Machine-learning estimates, not calculations

Formula & Space group & System & Theory & Remark & Result \\
\hline
ZnO & P63mc & Cu_int in charge state +2, wurtzite & surrogate r2SCAN & - & activation energy for migration 0.53 eV \\
wurtzite AlN & P63mc & nearest-neighbor pair of oxygen substituting for nitrogen and a boron atom occupying an aluminum site & estimated HSE06 & shallow levels aren't counted & charge transition level (+1/-1) below the conduction band minimum 0.55 eV \\
4H-SiC & - & nearest-neighbour configuration of Na on the Si sublattice and substitutional Ge on the Si site & ML-HSE06 & - & pair binding energy for a Fermi level at the conduction band's bottom -0.17 eV \\
α-Al2O3 & - & interstitial O atom paired with As occupying one Al site at nearest-neighbour distance & ML-estimated HSE06 & - & neutral binding energy 2.22 eV \\
cassiterite (SnO2) & - & complex of La in place of one Sn atom and Si in place of one Sn atom & estimated HSE06 & - & binding energy, neutral complex from neutral partners 1.02 eV \\
α-quartz SiO2 & - & one Zr atom in place of a host Si atom as a nearest neighbour of a single As atom replacing O & ML-predicted HSE06 & shallow levels aren't counted & position of the 0/-1 level above the VBM 4.01 eV \\
ZrSiO4 & I41/amd & Ta_Si-W_Zr complex & ML-predicted HSE06 & - & binding energy (positive if they attract) (between neutral defects) 0.9 eV \\
monoclinic HfO2 & - & interstitial Cr immediately neighbouring a single H interstitial & surrogate HSE06 & shallow levels aren't counted & energy of the +1/0 transition above the valence band top 3.72 eV \\
diamond cubic Si & - & nearest-neighbor pair of a Pd_Si substitution and a F_Si substitution & surrogate HSE06 & - & pair binding energy (F_Si(0) + Pd_Si(-1) → F_Si–Pd_Si(-1)) 2.25 eV \\
germanium & - & Re_Ge-Ni_i pair & ML-predicted HSE06 & shallow levels aren't counted & E(+1/0) − E_VBM 0.59 eV \\
wurtzite GaN & - & complex of B in place of one Ga atom and Ti replacing a Ga atom & surrogate HSE06 & - & binding energy associated with B_Ga(0) + Ti_Ga(0) → B_Ga–Ti_Ga(0) 0.15 eV \\
rutile TiO2 & P42/mnm & Se_O-W_Ti complex & ML-estimated HSE06 & - & complex binding energy for total charge +2 0.11 eV \\